hexagonal Mn3Hg (space group P6/mmm); ML-r2SCAN; bulk modulus B 77 GPa
cubic NaLiSe (space group P-43m); ML-r2SCAN; effective mass (holes) 1.25 m_e
cubic SnF3 (111)/tetragonal Ga2AsP (112) [zincblende (110)] heterointerface; ML-r2SCAN+rVV10 with HSE06 band edges; valence band lineup (SnF3 measured from Ga2AsP) -2.25 eV
Na3PO2S2 (space group Pbca), (502) surface; ML-r2SCAN; VBM depth below vacuum 4.92 eV
orthorhombic titanium dioxide (space group Pbca), Nb atom occupying a Ti lattice site; ML-r2SCAN with HSE06 band edges (remark: further charges may be stable); (0/-1) acceptor level above the valence band 3.91 eV
P63/mmc AuSn(0001) on P63/m Si3N4(0001); ML-r2SCAN+rVV10 with HSE06 band edges (remark: this method failed a lab check); electron Schottky barrier 4.44 eV
a-P0.6Sr0.4O0.79N0.34 deposited on 4H-SiC; ML-r2SCAN with hybrid band edges (remark: a learned potential made the glass; this method failed a lab check); conduction-band offset ΔEc (P0.6Sr0.4O0.79N0.34 relative to 4H-SiC) 2.17 eV
monoclinic zinc diphosphide (space group C2/c), (11-2) face; an ML model of the study of adsorption in HSE06+D4 (starting from r2SCAN's structures); O adsorption energy (HSE06+D4) 0.23 eV